Predictions of a model fitted to DFT for possibly hypothetical materials (not first-principles results):

The (001) facet of Ag$_2$S$_7$F$_6$ (P4/nmm) was studied in ML-RPBE, where its RPBE-calculated hydrogen adsorption energy ΔE_H* equals 0.51 eV. Within an ML model of the study of adsorption in HSE06 (starting from r2SCAN's structures), the (301) facet of Zn$_3$CdAg$_4$Sb$_4$Se$_{16}$ (I$\bar{4}$) is found to have an adsorption energy E$_{ads}$ of CO calculated with the HSE06 hybrid functional of -0.34 eV.